Crystal  Symmetry  System  Functional  Remark  Ionization potential [eV]
HgSiN₂  I4̄2d  (001) surface, from the bulk band edges  ML-r²SCAN  -  5.73
MgZrN₂  R3̄m  (101̄7) surface, from the bulk band edges  ML-HSE06  -  4.61
Y₂Se₂S  Immm  (110) surface, from the bulk band edges  ML-r2SCAN+rVV10  -  5.63
Ge₃S₂Cl₂  C2/m  (113̄) surface, from the bulk band edges  ML-HSE06  -  5.59
YVRh₂Bi₂  Pmn2₁  (110) surface, from the bulk band edges  ML-r²SCAN  -  3.97
NaTiOF₃  P2₁/c  (001) surface, from the bulk band edges  ML-HSE06  -  9.11
C₁₉H₁₄N₄OS  P1̄  (001) surface, from the bulk band edges  ML-HSE06  -  5.74
lead diselenide  C2/m  (131) surface, from the bulk band edges  ML-r²SCAN  -  5.11
Zn3(PO4)2  R-3m  (01-18) surface, from the bulk band edges  ML-HSE06  -  8.75
LiAl₂NbO₆  R3  (134̄1) surface, from the bulk band edges  ML-r²SCAN  -  7.89
Cs₂AgPd₃Se₆O₂₄  C2/m  (100) surface, from the bulk band edges  ML-HSE06  -  8.05
Ac2SF4  R-3m  (0001) surface, from the bulk band edges  ML-r²SCAN  -  5.42
copper niobate  P2₁/c  (011) surface, from the bulk band edges  ML-r²SCAN  -  6.90
YAl(PO₄)₂  I4̄m2  (100) surface, from the bulk band edges  ML-r²SCAN  -  8.20
NaNdTe2  R-3m  (10-11) surface, from the bulk band edges  ML-HSE06  4f levels left out  5.11
Ca5ZnO6  C2/m  (10-1) surface, from the bulk band edges  ML-r2SCAN+U  -  4.58
MgAl₄O₇  C2/c  (112̄) surface, from the bulk band edges  ML-HSE06  -  8.76
Mg₄In₂Se₈S  C2/c  (100) surface, from the bulk band edges  ML-r2SCAN+rVV10  -  5.97
SrMg₂O₃  Immm  (103) surface, from the bulk band edges  ML-r²SCAN  -  4.66
zinc metatitanate  Pm3̄m  (211) surface, from the bulk band edges  ML-HSE06  -  7.58
Sr3Bi2Ru2S3O8  Pc  (010) surface, from the bulk band edges  ML-HSE06  -  5.03
RbLiSe₂O₇  P1̄  (012) surface, from the bulk band edges  ML-r²SCAN  -  8.14
Ca5MnO6  C2/m  (131) surface, from the bulk band edges  ML-r2SCAN+U  -  3.53
ZnP  Pbca  (100) surface, from the bulk band edges  ML-HSE06  -  5.27